Output of a DFT surrogate for real and hypothetical materials (not calculations)

## a-SiO2–B2O3–K2O (85.1 mol% SiO2, 10.9 mol% B2O3, 4 mol% K2O)
ML-r²SCAN+rVV10 results
remark: a learned potential made the glass
density ρ: 2.15 g/cc